Crystal  Symmetry  Theory  Estimated bandgap energy [eV]
Sr3InGa3  C2/m  ML-DFT-r2SCAN  0.00
Ti₃Ru₂O₁₀  P4₂/mnm, tetragonal  ML-r2SCAN+U  0.44
NbRhAu  P-62m  ML-DFT-r2SCAN  0.00
TaCoGa₂  Fm3̄m, cubic  ML-DFT-r2SCAN  0.00
AgSc₇B₂₄O₄₈  P1, triclinic  ML-DFT-r2SCAN  0.86
HfAl3CuF15  P4/n  ML-DFT-r2SCAN  1.34
Ca18Sc4In6Ga3Sn  P21/m  ML-DFT-r2SCAN  0.00
PbCr₂B₆  Pmm2, orthorhombic  ML-DFT-r2SCAN  0.00
MgSn3Se4  P4/mmm  ML-r2SCAN+rVV10  0.00
MgLuO₂  I4/mmm, tetragonal  ML-DFT-r2SCAN  0.00
Sc3Sn2S2  R-3m  ML-r2SCAN+rVV10  0.00
Nb₃Cu₄Rh₂  I4/mmm, tetragonal  ML-DFT-r2SCAN  0.00
Hg2W3O8  P63mc  ML-r2SCAN+U  1.46
Rb₂GeTe₂  Cmc2₁, orthorhombic  ML-r2SCAN+rVV10  1.28
Li₂GeSeS₂  Cmc2₁, orthorhombic  ML-DFT-r2SCAN  2.59
VSiGeS₃O₃  P1, triclinic  ML-r2SCAN+U  1.10